Surrogate-model predictions for materials that may not exist (not first-principles results):

We ran ML-r2SCAN on Al6ZnFePtRh (space group P-4m2) and found that its predicted band gap is 0.00 eV. We ran ML-r2SCAN with HSE06's shift on non-crystalline Si0.13As0.43Se0.44 (remark: a learned potential made the glass; this method failed a lab check) and found that its predicted Tauc gap is 1.58 eV.